Estimated by a model fitted to DFT

At the ML-estimated hybrid DFT (HSE06) level, a pair made of a substitutional Cu impurity at the Mo site and O in an interstitial position in molybdenite (molybdenum disulphide) in P6_3/mmc, No. 194 (remark: shallow levels aren't counted) shows a (1−/0) CTL above the VBM of 0.24 eV.

According to surrogate hybrid DFT (HSE06), a pair made of a substitutional Be impurity at the Ga site and Cl in an interstitial position in alpha-gallium(III) nitride (remark: shallow levels aren't counted) has a (1−/0) CTL above the VBM of 3.03 eV.

At the estimated hybrid DFT (HSE06) level, a pair made of a substitutional P impurity at the C site and a substitutional Sc impurity at the C site in 3C-silicon carbide in F-43m, No. 216 (remark: shallow levels aren't counted) shows a (2+/3+) CTL above the VBM of 0.14 eV.

At the ML-hybrid DFT (HSE06) level, a pair made of Ga on a lattice site and P on a lattice site in diamond (carbon) (remark: shallow levels aren't counted) shows a (1+/2+) CTL above the VBM of 0.03 eV.

At the ML-hybrid DFT (HSE06) level, a pair made of a substitutional Cu impurity at the Ga site and the Ga vacancy in cubic gallium(III) phosphide (remark: shallow levels aren't counted) shows a (2−/1−) CTL above the VBM of 0.92 eV.

At the ML-predicted hybrid DFT (HSE06) level, a pair made of a substitutional Na impurity at the Al site and a substitutional W impurity at the Al site in 2H-aluminum nitride (remark: shallow levels aren't counted) shows a (0/1+) CTL above the VBM of 2.29 eV.

At the ML-predicted hybrid DFT (HSE06) level, a pair made of a substitutional F impurity at the O site and a substitutional I impurity at the O site in polar orthorhombic hafnia in Pca2_1, No. 29 (remark: shallow levels aren't counted) shows a (2+/4+) CTL above the VBM of 0.83 eV.

According to estimated hybrid DFT (HSE06), a pair made of a substitutional S impurity at the O site and a substitutional Se impurity at the O site in β-gallium(III) oxide in C2/m, No. 12 (remark: shallow levels aren't counted) has a (0/2+) CTL above the VBM of 1.92 eV.

At the ML-hybrid DFT (HSE06) level, a pair made of a substitutional Re impurity at the W site and Cr in an interstitial position in 2H-tungsten diselenide (remark: shallow levels aren't counted) shows a (0/1+) CTL above the VBM of 1.32 eV.

At the ML-estimated hybrid DFT (HSE06) level, interstitial Cu next to interstitial H in alpha-quartz SiO2 in P3221 (remark: shallow levels aren't counted) shows a (0/2+) CTL above the VBM of 3.42 eV.

According to ML-predicted hybrid DFT (HSE06), Mg on Zn's site next to Sc on In's site in InGaZnO4 in P2/m (an ordered alloy) (remark: shallow levels aren't counted) has a (0/1+) CTL above the VBM of 0.02 eV.

According to surrogate hybrid DFT (HSE06), Hf on O's site next to interstitial Cl in HfSiO4 in I41/amd (remark: shallow levels aren't counted) has a (3+/5+) CTL above the VBM of 2.16 eV.

According to estimated hybrid DFT (HSE06), a pair made of a substitutional Co impurity at the Ge site and a Si interstitial in zinc-blende Si0.5Ge0.5 (an ordered alloy) (remark: shallow levels aren't counted) has a (0/1+) CTL above the VBM of 0.78 eV.

According to ML-hybrid DFT (HSE06), a pair made of a substitutional Nb impurity at the Si site and Cr in an interstitial position in β-silicon nitride in P6_3/m, No. 176 (remark: shallow levels aren't counted) has a (2+/3+) CTL above the VBM of 0.66 eV.

According to surrogate hybrid DFT (HSE06), P on Si's site next to Pd on Si's site in diamond cubic Si in Fd-3m (remark: shallow levels aren't counted) has a (0/1+) CTL above the VBM of 0.55 eV.

At the ML-hybrid DFT (HSE06) level, a pair made of a substitutional La impurity at the Mg site and a substitutional Li impurity at the Mg site in cubic magnesia (MgO) in Fm-3m, No. 225 (remark: shallow levels aren't counted) shows a (0/1+) CTL above the VBM of 0.1 eV.

According to ML-predicted hybrid DFT (HSE06), a pair made of a substitutional Re impurity at the Zr site and an O interstitial in monoclinic zirconium dioxide in P2_1/c, No. 14 (remark: shallow levels aren't counted) has a (4−/3−) CTL above the VBM of 5.18 eV.

According to ML-predicted hybrid DFT (HSE06), a pair made of the Al vacancy and Cu in an interstitial position in sapphire (aluminum oxide) (remark: shallow levels aren't counted) has a (1−/0) CTL above the VBM of 1.96 eV.

According to surrogate hybrid DFT (HSE06), a pair made of a substitutional Al impurity at the Ti site and a substitutional B impurity at the Ti site in anatase (titania) (remark: shallow levels aren't counted) has a (2−/0) CTL above the VBM of 1.23 eV.

According to estimated hybrid DFT (HSE06), a pair made of a substitutional C impurity at the O site and a substitutional Li impurity at the Ti site in tetragonal STO (remark: shallow levels aren't counted) has a (5−/4−) CTL above the VBM of 3.18 eV.

At the estimated hybrid DFT (HSE06) level, a pair made of a substitutional Mg impurity at the B site and a substitutional Zr impurity at the B site in h-boron nitride in P6_3/mmc, No. 194 (remark: shallow levels aren't counted) shows a (1−/0) CTL above the VBM of 4.49 eV.

According to surrogate hybrid DFT (HSE06), Be on Zn's site next to Ca on Zn's site in wurtzite ZnO in P63mc (remark: shallow levels aren't counted) has a (0/1+) CTL above the VBM of 0.27 eV.

At the surrogate hybrid DFT (HSE06) level, C on As's site next to Cl on As's site in zinc-blende GaAs in F-43m (remark: shallow levels aren't counted) shows a (0/1+) CTL above the VBM of 1.18 eV.

According to estimated hybrid DFT (HSE06), In on B's site next to interstitial As in cubic BAs in F-43m (remark: shallow levels aren't counted) has a (0/1+) CTL above the VBM of 0.7 eV.